ML-r²SCAN gives cesium hexafluorotitanate(IV) in P-3m1, No. 164 a hole eff. mass (ab plane) of 23.6 m0.
ML-r²SCAN predicts that Pt2AgGa in Fm-3m, No. 225 has a Fermi-level DOS including spin-orbit effects of 0.322 per eV per atom.
ML-r2SCAN+U gives NbNi12Ge2PO20 in P63/mmc a max. atomic-sphere spin moment ms of 1.67 μ_B.
ML-r2SCAN+rVV10 with HSE06 band edges predicts that Br_Se in InGeSe in R-3m, No. 166 (in the growth regime where the defect forms most readily) (remark: further charges may be stable) has a formation energy (charge +1, Fermi level at VBM) of 0.18 eV.